# Neural-network predictions for known or invented materials

When Ca and Sb on each other's sites in CaSb2 in Cmce (charge: 0) is calculated with ML-r²SCAN+rVV10, the energy to exchange two nearby atoms is 1.81 eV.
When Mg/Pd site exchange in ordered Mg2PdIn0.5Al0.5 in P-6m2, hexagonal (charge: 0) is calculated with ML-r²SCAN, the energy to exchange two nearby atoms is 1.36 eV.
When Ga/Ge site exchange in Ba4GaSn3Ge4 in P4/mmm, tetragonal (charge: 0) is calculated with ML-r²SCAN, the energy to exchange two nearby atoms is -0.02 eV.
When Sn/Ba site exchange in BaSn2 in Cmcm, orthorhombic (charge: 0) is calculated with ML-r²SCAN, the energy to exchange two nearby atoms is 2.04 eV.
When Sb/Sc site exchange in ScSbSe3 in R3m, rhombohedral (charge: 0) is calculated with ML-r²SCAN, the energy to exchange two nearby atoms is -0.05 eV.
We ran ML-r²SCAN on Si/Zn site exchange in Sr-hardystonite (Sr2ZnSi2O7) (charge: 0) and found that its energy to exchange two nearby atoms is 1.87 eV.
When Re and U on each other's sites in U2ReGe10 in P4/mmm (charge: 0) is calculated with ML-r²SCAN, the energy to exchange two nearby atoms is 3.16 eV.
We ran ML-r²SCAN on K and B on each other's sites in KBO2 in R-3c (charge: 0) and found that its energy to exchange two nearby atoms is 4.56 eV.
We ran ML-r²SCAN on Mn/Pt site exchange in MnPt3 in Pm-3m, cubic (charge: 0) and found that its energy to exchange two nearby atoms is 1.22 eV.
When Al/Pd site exchange in LaPdAl3 in I4mm, tetragonal (charge: 0) is calculated with ML-r²SCAN, the energy to exchange two nearby atoms is 0.19 eV.
When As/Te site exchange in Cu2AsTe2 in P6_3/mmc, hexagonal (charge: 0) is calculated with ML-r²SCAN+rVV10, the energy to exchange two nearby atoms is 0.43 eV.
We ran ML-r²SCAN on Cu/In site exchange in CaCuIn2 in Cmcm, orthorhombic (charge: 0) and found that its energy to exchange two nearby atoms is 0.85 eV.